{"compound": "Si", "space_group": "I41/amd", "system": "dilute-limit Y incorporation", "method": "ML-DFT-r2SCAN", "dissolution energy from the elemental solute [eV]": 0.38}
{"compound": "Sr4CoRe2O12", "space_group": "R-3m", "system": "at T = 300 K", "method": "ML-r²SCAN+U", "isotope-pure lattice thermal conductivity (LTC) [W/m-K]": 2.29}
{"compound": "Ag2NiRh", "space_group": "Pmmn", "method": "ML-DFT-r2SCAN", "bulk modulus [GPa]": 150}
{"compound": "amorphous Mo–B alloy (90 at.% Mo and 10 at.% B)", "method": "ML-DFT-r2SCAN", "remark": "a learned potential made the glass", "formation energy E_f [eV per atom]": 0.25}
{"compound": "amorphous Fe0.66Hf0.19Zn0.09Ta0.06 alloy", "method": "ML-DFT-r2SCAN", "remark": "a learned potential made the glass; the modulus is about 15% above a fully relaxed glass's", "Young's modulus E [GPa]": 124}
{"compound": "AgInSe2", "space_group": "I-42d", "system": "Sr on Ag's site", "method": "ML-DFT-HSE06", "remark": "further charges may be stable", "ε(1+/0) − Ev [eV]": 0.90}
{"compound": "TlGd(CrO4)2", "space_group": "C2/m", "method": "ML-DFT-r2SCAN", "ΔHf [eV per atom]": -2.21}
{"compound": "NiSi2(111)/1L TiS3 junction", "method": "ML-r²SCAN+rVV10", "Wad (unrelaxed) [J/m^2]": 0.62}
{"compound": "InZn4Ga3", "space_group": "P4/mmm", "method": "ML-DFT-r2SCAN", "predicted electronic band gap [eV]": 0.00}
{"compound": "Ba3ZnCd3Ag4", "space_group": "P3m1", "method": "ML-DFT-r2SCAN", "shear modulus [GPa]": 10.8}
{"compound": "a-Ge0.16As0.08Te0.45S0.31", "method": "ML-DFT-HSE06", "remark": "a learned potential made the glass", "predicted gap without tail states [eV]": 1.73}
{"compound": "CsHg4SbTe3", "space_group": "P-43m", "method": "ML-DFT-r2SCAN", "shear modulus [GPa]": 11.2}
{"compound": "Na2S5(110) on a hexagonal MoS2(0001) substrate", "method": "ML-r²SCAN+rVV10 with HSE06 band edges", "valence band offset ΔEv (positive if lower in the substrate) [eV]": 0.29}
{"compound": "Dy2Co5PtRh", "space_group": "Cmmm", "method": "ML-DFT-r2SCAN", "bulk modulus [GPa]": 147}
{"compound": "Al3BN4", "space_group": "Cm", "method": "ML-DFT-r2SCAN", "remark": "without LO-TO splitting", "top zone-centre optical mode [1/cm]": 871}
{"compound": "BaNiRhNb", "space_group": "R3m", "method": "ML-DFT-r2SCAN", "ΔHf [eV per atom]": -0.19}
{"compound": "LaThSnSe4", "space_group": "Cmcm", "method": "ML-DFT-r2SCAN", "unscreened plasma frequency [eV]": 1.87}
{"compound": "Sr4Sn3O10", "space_group": "I4/mmm", "system": "(105) surface, from the bulk band edges", "method": "ML-DFT-r2SCAN", "IP [eV]": 5.21}
{"compound": "a-Si0.6Ta0.27Sc0.13O2.07", "method": "ML-DFT-r2SCAN", "remark": "a learned potential made the glass", "energy of formation [eV per atom]": -3.01}
{"compound": "Pb3Bi2Se6", "space_group": "P3112", "system": "(11-24) facet", "method": "ML-r²SCAN+rVV10", "IP [eV]": 5.03}
{"compound": "ScYSb6", "space_group": "Fm-3m", "system": "(331) facet", "method": "ML-DFT-r2SCAN", "surface energy per unit area [J/m^2]": 0.43}
{"compound": "CaAg16Mg7Ge8O32", "space_group": "I-4", "method": "ML-DFT-HSE06", "optical dielectric constant": 3.68}
{"compound": "MnNi4Al", "space_group": "C2/m", "method": "ML-DFT-r2SCAN", "unscreened plasma frequency [eV]": 3.97}
{"compound": "SrPd2Al2Si", "space_group": "Cmmm", "method": "ML-DFT-r2SCAN", "ρ(300 K) [μΩ·cm]": 16.2}
{"compound": "SrSb2F10", "space_group": "Cc", "method": "ML-r²SCAN+rVV10", "hole effective mass [m0]": 10.0}
{"compound": "In0.5625Ga0.4375P/Si0.5Ge0.5 on InAs0.375P0.625(001)", "method": "ML-HSE06 + spin-orbit coupling", "remark": "this method failed a lab check", "valence band offset ΔEv (positive if lower in the second layer) [eV]": -0.56}
{"compound": "a-Ti0.09Sb0.53Te0.29Se0.09", "method": "ML-r²SCAN+rVV10", "remark": "a learned potential made the glass", "formation energy E_f [eV per atom]": -0.09}
{"compound": "RbCeS2", "space_group": "R-3m", "method": "ML-r²SCAN+rVV10", "remark": "without LO-TO splitting", "top zone-centre optical mode [1/cm]": 251}
{"compound": "F-43m GaN(111)A on Fm-3m ZrC(100)", "method": "ML-r²SCAN+rVV10", "remark": "this method failed a lab check", "work of interfacial separation [J/m^2]": 2.99}
{"compound": "SiB2As3", "space_group": "C2/m", "system": "(11-1) facet", "method": "ML-optB86b-vdW", "IP [eV]": 5.23}
{"compound": "HfZrTi10C12", "space_group": "P-6m2", "method": "ML-DFT-r2SCAN", "remark": "without LO-TO splitting", "top zone-centre optical mode [1/cm]": 746}
{"compound": "LiTaO2", "space_group": "P63/mmc", "system": "Mg_i, in the growth environment that most promotes this defect", "method": "ML-r²SCAN with HSE06 band edges", "remark": "further charges may be stable", "energy of defect formation with the Fermi level at the gap centre [eV]": 5.69}